Estimates from a network trained on simulations (not simulated directly).

Q: What does ML-DFT (r2SCAN) give for (Dy,Ho)O_x-inserted amorphous SiO2/HfO2 (inserted cations: 50% Dy, 50% Ho) (remark: a learned potential made the glass; this method failed a lab check; the HfO2 is largely crystalline)?
A: The change in threshold voltage is -0.361 V.

Q: What does ML-DFT (r2SCAN) give for amorphous SiO2/HfO2 with an oxide layer of 50% Ca and 50% Lu (remark: a learned potential made the glass; this method failed a lab check; the HfO2 is largely crystalline)?
A: The change in threshold voltage is -0.593 V.

Q: What does ML-DFT (r2SCAN) give for an amorphous SiO2–HfO2 dielectric stack whose Ce–W–O interlayer contains 3.6×10¹⁴ cations per square centimetre (50% Ce and 50% W) (remark: a learned potential made the glass; this method failed a lab check; the HfO2 is largely crystalline)?
A: The change in threshold voltage is -0.474 V.

Task: estimate the ML-DFT (r2SCAN) result for (Ba,Li)O_x-inserted amorphous SiO2/HfO2 (inserted cations: 75% Ba, 25% Li) (remark: a learned potential made the glass; this method failed a lab check; the HfO2 is largely crystalline).
Answer: change in threshold voltage -1.304 V